Wherever a method is named below, the value is a machine-learned estimate of what it would give, not a calculation or measurement. Some random noise has been added.

With the ML-estimated HSE06 functional, the binding energy (neutral pair relative to its separate neutral parts, positive if bound) for a complex of the Pd_i defect and a vacancy at nearest-neighbour separation in silicon works out to 3.87 eV.
Next is Si with the Mg_Si substitutional defect sitting right next to interstitial Ta, where ML-estimated HSE06 puts the binding energy (neutral pair relative to its separate neutral parts, positive if bound) at about 2.20 eV.
The segregation energy (dopant energy at the best interface site minus that inside the semiconductor) obtained with ML-estimated r2SCAN for the Zr_i defect at the buried interface of Pd2As (relaxed from COD 9012381)-covered Si(001) (remark: an idealized interface) is -2.34 eV.
Question: For interstitial Nb in the interfacial region of Y3Ge5/Si(111) (remark: an idealized interface), what is the best-site segregation energy in ML-estimated r2SCAN? Answer: about -0.7 eV.
We report the ML-estimated r2SCAN interface segregation energy (referenced to the dopant inside the semiconductor, negative if the best interface site attracts it) for an extra Cl atom between lattice sites at the Si(111) face beneath a layer of NbCr2 (relaxed from COD 1524739) (remark: an idealized interface) as -3.1 eV.
For an extra Nb atom between lattice sites and Bi substituting for S on neighbouring sites in ZnS (F-43m), the ML-estimated HSE06 neutral complex binding energy is about 3.36 eV.
